Machine-learning estimates, not calculations

ML-r2SCAN+rVV10 run on I4/mmm Ba2PbO4(001) with a Cmmm Ta5B6(010) overlayer (remark: this method failed a lab check: work of separation) finished: interface separation energy = 1.53 J m⁻²
ML-r2SCAN+rVV10 run on P63/mcm Ti5Si3(0001) on P-3m1 PtSe2(0001) finished: interface separation energy = 2.19 J m⁻²
ML-r2SCAN+rVV10 run on F-43m GaN(100) with a P-3m1 SnS2(0001) overlayer finished: interface separation energy = 1.95 J m⁻²
ML-r2SCAN+rVV10 run on Immm V3B4(110) on Cmcm SrSn(010) finished: interface separation energy = 1.52 J m⁻²
ML-r2SCAN+rVV10 run on I4mm BaSrTi2O6(100) [perovskite (110)] with a Cmc21 BaMgF4(010) overlayer finished: interface separation energy = 0.78 J m⁻²
ML-r2SCAN+rVV10 run on I41/a SrZnF4(112) with a R-3m PtTe(0001) overlayer (remark: this method failed a lab check: work of separation) finished: interface separation energy = 0.31 J m⁻²
ML-r2SCAN+rVV10 run on R-3m GaGeTe(0001) with a Pbam Ru5Si3(010) overlayer (remark: this method failed a lab check: work of separation) finished: interface separation energy = 0.87 J m⁻²
ML-r2SCAN+rVV10 run on R-3m TlBiTe2(10-14) with a Pm-3m TiIr3(110) overlayer (remark: this method failed a lab check: work of separation) finished: interface separation energy = 2.73 J m⁻²
ML-r2SCAN+rVV10 run on P-3m1 Li2CeP2(0001) with a P63/mmc C(0001) overlayer (remark: this method failed a lab check: work of separation) finished: interface separation energy = 0.31 J m⁻²
ML-r2SCAN+rVV10 run on Fm-3m Rb2Te(111) on P-3m1 Ba5Nb4O15(0001) finished: interface separation energy = 0.79 J m⁻²
ML-r2SCAN+rVV10 run on Pmmn Cu3Ge(001) on I4/mmm TiH2(101) finished: interface separation energy = 1.98 J m⁻²
ML-r2SCAN+rVV10 run on P63/mmc RhTe(10-11) on P63/mmc WSe2(0001) (remark: this method failed a lab check: work of separation) finished: interface separation energy = 0.65 J m⁻²
ML-r2SCAN+rVV10 run on I4/mcm KInTe2(100) with a Pnma ThS2(001) overlayer finished: interface separation energy = 0.61 J m⁻²
ML-r2SCAN+rVV10 run on Sc(0001) on a Na2O(111) (antifluorite structure) substrate (remark: this method failed a lab check: a work of adhesion's change between two substrates) finished: work of interfacial separation per unit area = 0.6 J m⁻²
ML-r2SCAN+rVV10 run on P-3m1 ZrSe2(0001) with a R-3m Al4C3(0001) overlayer finished: interface separation energy = 0.44 J m⁻²
ML-r2SCAN+rVV10 run on I41md TaAs(103) on P-421m AgYTe2(100) (remark: this method failed a lab check: work of separation) finished: interface separation energy = 0.63 J m⁻²